Approximate values from a learned model for possibly hypothetical materials

When orthorhombic GaNiPd3 (P2_12_12) is calculated with ML-r²SCAN, the mean linear thermal expansion at 300 K is 13 ppm/K.
We ran ML-r²SCAN on hexagonal Mn6O6Pt (P6/mmm) and found that its mean linear thermal expansion at 300 K is 10 ppm/K.
We ran ML-r²SCAN, quasi-harmonic to first order on Ti2MoBe (P4/mmm) and found that its mean linear thermal expansion at 300 K by r2SCAN is 8 10⁻⁶/K.
When trigonal BC10OV15 (P3m1) is calculated with ML-r²SCAN, the mean linear thermal expansion at 300 K is 6 ppm/K.
When triclinic Al2La9Mn4N15 (P1) is calculated with ML-r²SCAN, quasi-harmonic to first order, the mean linear thermal expansion at 300 K by r2SCAN is 9 10⁻⁶/K.
When triclinic Cd5Ge4P4Sb6Si (P-1) is calculated with ML-r²SCAN, the mean linear thermal expansion at 300 K is 7 ppm/K.
When Hf3SiC (Cmcm) is calculated with ML-r²SCAN, the mean linear thermal expansion at 300 K is 6 ppm/K.
When tetragonal CoGe8Ir3Y6 (P-4m2) is calculated with ML-r²SCAN, quasi-harmonic to first order, the mean linear thermal expansion at 300 K by r2SCAN is 10 10⁻⁶/K.
We ran ML-r²SCAN on MgSe (F-43m) and found that its mean linear thermal expansion at 300 K is 6 ppm/K.
We ran ML-r²SCAN, quasi-harmonic to first order on orthorhombic Ag3AuGa2O24S6 (Cmm2) and found that its mean linear thermal expansion at 300 K by r2SCAN is 14 10⁻⁶/K.
We ran ML-r²SCAN on cubic MgRuSb (F-43m) and found that its mean linear thermal expansion at 300 K is 11 ppm/K.
We ran ML-r²SCAN+rVV10 on orthorhombic BiLuS3 (Pnma) and found that its mean linear thermal expansion at 300 K is 10 ppm/K.
When orthorhombic Ca3In2O16Sc6Sr (Pmm2) is calculated with ML-r²SCAN, quasi-harmonic to first order, the mean linear thermal expansion at 300 K by r2SCAN is 9 10⁻⁶/K.
We ran ML-r²SCAN on monoclinic C6MoTi5 (C2/m) and found that its mean linear thermal expansion at 300 K is 6 ppm/K.
We ran ML-r²SCAN, quasi-harmonic to first order on C14H10N2O (P21) and found that its mean linear thermal expansion at 300 K by r2SCAN is 20 10⁻⁶/K.
When orthorhombic Co5Cr10Ho3P9 (Pnma) is calculated with ML-r²SCAN, the mean linear thermal expansion at 300 K is 11 ppm/K.
When rhombohedral Ge6Mg8Se3 (R-3) is calculated with ML-r²SCAN, the mean linear thermal expansion at 300 K is 15 ppm/K.
We ran ML-r²SCAN+rVV10, quasi-harmonic to first order on tetragonal HfLiSe4Tm (P4_122) and found that its mean linear thermal expansion at 300 K by r2SCAN is 11 10⁻⁶/K.
We ran ML-r²SCAN on cubic NSiZn3 (Pm-3m) and found that its mean linear thermal expansion at 300 K is 15 ppm/K.
We ran ML-r²SCAN, quasi-harmonic to first order on Ca4RhH12 (Im-3m) and found that its mean linear thermal expansion at 300 K by r2SCAN is 20 10⁻⁶/K.
When rhombohedral Au2Co2GeSi3 (R-3m) is calculated with ML-r²SCAN+rVV10, quasi-harmonic to first order, the mean linear thermal expansion at 300 K by r2SCAN is 11 10⁻⁶/K.
When KCrP2O7 (P21/c) is calculated with ML-r²SCAN+U, the mean linear thermal expansion at 300 K is 10 ppm/K.
We ran ML-r²SCAN on Si39C41 (P1) and found that its mean linear thermal expansion at 300 K is 2 ppm/K.
When FeNi3SbRh (P-1) is calculated with ML-r²SCAN, the mean linear thermal expansion at 300 K is 13 ppm/K.
We ran ML-r²SCAN, quasi-harmonic to first order on trigonal Ge3IrO12Tc2 (P-3c1) and found that its mean linear thermal expansion at 300 K by r2SCAN is 5 10⁻⁶/K.
When trigonal Ni3Ru3Ti5 (P3) is calculated with ML-r²SCAN, quasi-harmonic to first order, the mean linear thermal expansion at 300 K by r2SCAN is 8 10⁻⁶/K.
When MoC (P-6m2) is calculated with ML-r²SCAN, quasi-harmonic to first order, the mean linear thermal expansion at 300 K by r2SCAN is 4 10⁻⁶/K.
When rhombohedral C2ScTa (R-3m) is calculated with ML-r²SCAN, quasi-harmonic to first order, the mean linear thermal expansion at 300 K by r2SCAN is 6 10⁻⁶/K.
When monoclinic As2Ge2Si (C2/m) is calculated with ML-r²SCAN+rVV10, quasi-harmonic to first order, the mean linear thermal expansion at 300 K by r2SCAN is 6 10⁻⁶/K.
We ran ML-r²SCAN, quasi-harmonic to first order on orthorhombic Cl4FrMgNa (Pnma) and found that its mean linear thermal expansion at 300 K by r2SCAN is 34 10⁻⁶/K.
We ran ML-r²SCAN+rVV10 on tetragonal C3Na2Sc6Si4 (P4/mmm) and found that its mean linear thermal expansion at 300 K is 12 ppm/K.
When trigonal N3TaZr2 (P-3m1) is calculated with ML-r²SCAN, quasi-harmonic to first order, the mean linear thermal expansion at 300 K by r2SCAN is 7 10⁻⁶/K.